Machine-learning estimates for known or invented materials (not simulated directly):

Q: What does ML-r²SCAN+rVV10 with HSE06 band edges give for I41/amd Zr9S2(001) on Pmc21 AlGaN2(010) [wurtzite (10-10)] (remark: this method failed a lab check)?
A: The electron Schottky barrier is 1.71 eV.